ML-r2SCAN+rVV10 predicts that the RuAl(110)–single-layer InSe interface has an unrelaxed work of separation W_sep of 2.50 J m-2. ML-r2SCAN+rVV10 predicts that Cs2MgGeS4 [Pca2_1, No. 29] (temperature: 300) has a κ_L (avg., isotopically pure, 300 K, r2SCAN-BTE) of 0.63 W m-1 K-1.